Task: estimate the ML-HSE06+SOC result for the junction between In0.5625Ga0.4375As0.0625Sb0.9375 and Ga0.125Al0.875Sb grown on GaSb(110) (remark: this method failed a lab check).
Answer: valence-band edge of In0.5625Ga0.4375As0.0625Sb0.9375 above that of Al0.875Ga0.125Sb 0.54 eV

Q: What does ML-r²SCAN give for Ba2RhInN (P4/mmm)?
A: The predicted VBM–CBM gap is 0.00 eV.